1. tetragonal Y4MoIr2Br2Cl6 (1 0 0) surface (space group P4/mmm, No. 123): ML-r2SCAN vacuum work function 4.4 eV
2. orthorhombic YRh2As (2 1 0) surface (space group Pnma, No. 62): ML-r2SCAN vacuum work function 4.0 eV
3. tetragonal Sr3Mg6Ag6Sn2Ge4 (1 1 1) surface (space group P4/mmm, No. 123): ML-r2SCAN vacuum work function 3.7 eV
4. tetragonal Ta3W2 (1 0 7) surface (space group I4/mmm, No. 139): ML-r2SCAN vacuum work function 4.6 eV
5. rhombohedral V3W3Si2 (01-15) surface (space group R32, No. 155): ML-r²SCAN+rVV10 vacuum work function 4.3 eV
6. monoclinic Li3Au9Te2 (1 1 -2) surface (space group P2_1/m, No. 11): ML-r2SCAN vacuum work function 4.5 eV
7. monoclinic Fe3Al2Ge (1 3 1) surface (space group C2/m, No. 12): ML-r²SCAN+rVV10 vacuum work function 4.6 eV
8. MnH2Te2 (space group C2/m), (100) surface: ML-r²SCAN+rVV10 vacuum work function 4.7 eV
9. hexagonal BaMnSe3 (10-12) surface (space group P6_3/mmc, No. 194): ML-r²SCAN+rVV10 vacuum work function 5.0 eV
10. IrSn2 (space group Cmce), (131) surface: ML-r2SCAN vacuum work function 4.5 eV
11. orthorhombic Nb7B4C4 (0 0 1) surface (space group Immm, No. 71): ML-r2SCAN vacuum work function 3.4 eV
12. PrCuCd (space group P-62m), (10-10) surface: ML-r2SCAN vacuum work function 3.0 eV
13. trigonal Ta5S8 (0001) surface (space group P312, No. 149): ML-r2SCAN vacuum work function 5.0 eV
14. orthorhombic TaYN3 (0 1 0) surface (space group Pmmn, No. 59): ML-r2SCAN vacuum work function 4.0 eV
15. triclinic Tm3Mn4Fe12Si7B (0 1 0) surface (space group P1, No. 1): ML-r2SCAN vacuum work function 3.8 eV
16. rhombohedral LaIrZnAl (01-18) surface (space group R3m, No. 160): ML-r2SCAN vacuum work function 3.5 eV
17. tetragonal Hf2Al (1 0 3) surface (space group I4/mcm, No. 140): ML-r2SCAN vacuum work function 3.9 eV
18. tetragonal NiTiP (1 1 2) surface (space group P4_2/mmc, No. 131): ML-r2SCAN vacuum work function 4.3 eV
19. monoclinic Pt8Rh3 (5 1 -1) surface (space group C2/m, No. 12): ML-r2SCAN vacuum work function 5.5 eV
20. tetragonal LaTi4Fe5 (1 1 1) surface (space group P4/m, No. 83): ML-r2SCAN vacuum work function 3.3 eV
21. Sc2FeAl3 (space group R-3m), (0001) surface: ML-r2SCAN vacuum work function 3.4 eV
22. orthorhombic TiRhAl (1 0 0) surface (space group Cmcm, No. 63): ML-r2SCAN vacuum work function 4.4 eV
23. monoclinic Ta6Zn3Mo2Ir2 (2 0 -1) surface (space group C2/m, No. 12): ML-r2SCAN vacuum work function 4.3 eV
24. trigonal Zr2IrOsRh (01-14) surface (space group P3m1, No. 156): ML-r2SCAN vacuum work function 4.2 eV